Surrogate-model predictions

estimated r2SCAN+rVV10 run on palladium(110)/copper(100) junction finished: interfacial work of separation = 3.4 J m⁻²
estimated r2SCAN+rVV10 run on ruthenium(10-10)/bismuth diselenide (10-1) junction (remark: this method failed a lab check: work of separation) finished: interfacial work of separation = 2.9 J m⁻²
estimated r2SCAN+rVV10 run on Pd2Ge(11-21)/silver sulfate (001) junction (remark: this method failed a lab check: work of separation) finished: interfacial work of separation = 1.2 J m⁻²
estimated r2SCAN+rVV10 run on barium hexafluorostannate (01-12)/antimony triiodide (10-11) junction finished: interfacial work of separation = 0.3 J m⁻²
estimated r2SCAN+rVV10 run on titanium carbide (100)/erbium arsenide (100) junction finished: interfacial work of separation = 1.2 J m⁻²
estimated r2SCAN+rVV10 run on aluminum(110)/AlB2-type yttrium disilicide (10-11) junction finished: interfacial work of separation = 1.4 J m⁻²
estimated r2SCAN+rVV10 run on ruthenium dioxide (100)/LiGa(110) junction finished: interfacial work of separation = 2.6 J m⁻²
estimated r2SCAN+rVV10 run on film of nickel(001) on gallium oxide (0001) (corundum structure) (remark: this method failed a lab check: a work of adhesion's change between two substrates) finished: interfacial work of separation = 1.9 J m⁻²
estimated r2SCAN+rVV10 run on lead sulfide (111)/SrZn2As2(0001) junction finished: interfacial work of separation = 0.6 J m⁻²
estimated r2SCAN+rVV10 run on Nb3B4(001)/potassium hydride (110) junction (remark: this method failed a lab check: work of separation) finished: interfacial work of separation = 1.2 J m⁻²
estimated r2SCAN+rVV10 run on R-3m Bi4Se3(0001) on Fd-3m HfMo2(110) finished: interfacial work of separation = 2.8 J m⁻²
estimated r2SCAN+rVV10 run on P21 Te2O5(001) on F-43m BeS(110) finished: interfacial work of separation = 1.2 J m⁻²
estimated r2SCAN+rVV10 run on ferroelectric orthorhombic zirconia(110)/boron(01-12) junction finished: interfacial work of separation = 3.2 J m⁻²
estimated r2SCAN+rVV10 run on film of nickel(001) on TiAl-ended Ti3AlN(001) (antiperovskite type) (remark: this method has passed no lab check, and failed one on pairs that react) finished: interfacial work of separation = 4.4 J m⁻²
estimated r2SCAN+rVV10 run on ThIr5(0001)/Ti2InN(0001) junction finished: interfacial work of separation = 6.7 J m⁻²
estimated r2SCAN+rVV10 run on P63/mmc Ti2GaC(0001) on R-3c LaAlO3(10-11) (remark: this method failed a lab check: work of separation) finished: interfacial work of separation = 2.3 J m⁻²
estimated r2SCAN+rVV10 run on iron platinum (100)/zinc germanium arsenide (110) junction (remark: this method failed a lab check: work of separation) finished: interfacial work of separation = 2.3 J m⁻²
estimated r2SCAN+rVV10 run on indium niobate (110)/dysprosium oxide (110) junction finished: interfacial work of separation = 2.8 J m⁻²
estimated r2SCAN+rVV10 run on tetragonal molybdenum dioxide (100)/magnesium dititanate (001) junction (remark: this method failed a lab check: work of separation) finished: interfacial work of separation = 1.7 J m⁻²
estimated r2SCAN+rVV10 run on V3Sn(100)/rhombohedral gallium oxide (10-11) junction (remark: this method failed a lab check: work of separation) finished: interfacial work of separation = 3.1 J m⁻²
estimated r2SCAN+rVV10 run on indium(101)/tricalcium tungstate (001) junction (remark: this method failed a lab check: work of separation) finished: interfacial work of separation = 0.9 J m⁻²
estimated r2SCAN+rVV10 run on hafnium digermanide (001)/HoHg(110) junction finished: interfacial work of separation = 2.3 J m⁻²
estimated r2SCAN+rVV10 run on lead zirconate (001)/barium tungstate (001) junction finished: interfacial work of separation = 1.4 J m⁻²
estimated r2SCAN+rVV10 run on Ca4As2O(001)/Ba2OTe(001) junction finished: interfacial work of separation = 0.4 J m⁻²